According to ML-HSE06, CuTiF6 (space group P-1) has an index of refraction of 1.570. At the ML-HSE06 level, radium tungsten oxide (RaWO4) (space group P2_1/c, #14) shows an index of refraction of 1.92. At the ML-HSE06 level, silver palladium oxide (Ag2PdO2) (space group P2_12_12_1, #19) shows an index of refraction of 2.85. According to ML-r2SCAN, of the electrons alone, at long wavelengths, CsAsO2F2 (space group Pc, #7) has an index of refraction of 1.508. According to ML-r2SCAN and r2SCAN+rVV10, rubidium magnesium palladium bromide (Rb2Mg2PdBr8) (space group C2/m, #12) has an index of refraction of 1.80. At the ML-r2SCAN and HSE06 level, Pb2RhF6 (space group I-4) shows an index of refraction of 1.87. According to ML-r2SCAN, Sr3ScCl3F6 (space group P422) has an index of refraction of 1.623. According to ML-HSE06, of the electrons alone, at long wavelengths, strontium silver aluminum selenide (SrAgAlSe3) (space group P2_1, #4) has an index of refraction of 2.36. According to ML-r2SCAN, of the electrons alone, at long wavelengths, SrScGaTiO6 (space group P-1, #2) has an index of refraction of 2.03. At the ML-r2SCAN level, calcium titanium oxide (Ca2TiO4) (space group P4_322, #95) shows an index of refraction of 1.98. At the ML-r2SCAN level, potassium arsenide (KAs) (space group P2_12_12_1, #19) shows an index of refraction of 2.55. According to ML-r2SCAN, SrZn3H6Cl2 (space group C2/c, #15) has an index of refraction of 1.89. At the ML-r2SCAN+U and HSE06 level, CdSnF6 (space group R-3) shows an index of refraction of 1.462. At the ML-r2SCAN level, potassium aluminum oxide (K3AlO3) (space group C2/m, #12) shows an index of refraction of 1.603. According to ML-HSE06, hafnium lead oxide (Hf3Pb7O20) (space group Pmn2_1, #31) has an index of refraction of 2.26. According to ML-r2SCAN+U and HSE06, NaCuAsO4 (space group Pnma, #62) has an index of refraction of 1.75. According to ML-r2SCAN and r2SCAN+rVV10, GaAgWS3O (space group R3m, #160) has an index of refraction of 2.71. According to ML-HSE06, ZnCO3 (space group R3c, #161) has an index of refraction of 1.76. According to ML-HSE06, Ag5(AsS4)Te (space group P4/nmm, #129) has an index of refraction of 2.79. At the ML-r2SCAN+U and HSE06 level, MgMo3O6(PO4)2 (space group P-42m, #111) shows an index of refraction of 1.90. According to ML-r2SCAN, praseodymium gadolinium aluminum oxide (Pr3Gd9Al4O24) (space group C2/c, #15) has an index of refraction of 2.03. At the ML-HSE06 level, K3ScVBi3O10 (space group P2/c, #13) shows an index of refraction of 2.03. At the ML-r2SCAN and HSE06 level, strontium cadmium tungsten oxide (Sr2CdWO6) (space group I4/mmm, #139) shows an index of refraction of 2.02. At the ML-r2SCAN and HSE06 level, Rb4K2CuSi2O8 (space group P42/mnm) shows an index of refraction of 1.600. At the ML-HSE06 level, bismuth molybdenum gold oxide (Bi4Mo4Au2O17) (space group P1, #1) shows an index of refraction of 2.37. According to ML-r2SCAN, K3NaMo2O8 (space group C2/c) has an index of refraction of 1.638. According to ML-r2SCAN, Sr6LaY(BO3)6 (space group R-3, #148) has an index of refraction of 1.75. According to ML-r2SCAN, barium tantalum oxide (BaTa2O6) (space group P2_1/c, #14) has an index of refraction of 2.12. At the ML-HSE06 level, FeCo7Sn8Pd8O32 (space group P222_1, #17) shows an index of refraction of 2.33. At the ML-HSE06 level, ScTa3(PO4)6 (space group R3, #146) shows an index of refraction of 1.70. According to ML-HSE06, lutetium indium oxide (LuInO3) (space group Pnma, #62) has an index of refraction of 2.02. According to ML-HSE06, tantalum niobium oxide (Ta9NbO25) (space group I-4, #82) has an index of refraction of 2.08.